According to ML-GW (G0W0@r²SCAN), Rb<sub>2</sub>SnZn (space group P-3m1) has an estimated band gap of 0.94 eV.

At the ML-r²SCAN+rVV10 level, KCu3Te2Pb4SeS3 (space group Iba2) shows an estimated band gap of 0.58 eV.

At the ML-r²SCANh level, Al<sub>7</sub>GaIn<sub>16</sub>P<sub>24</sub> (space group P1) (remark: without LO-TO splitting) shows a highest zone-center phonon frequency of 425 cm-1.

According to ML-r²SCAN+rVV10, AgPt<sub>2</sub>Zn<sub>7</sub> (space group I4/mmm) has a shear modulus of 31.7 GPa.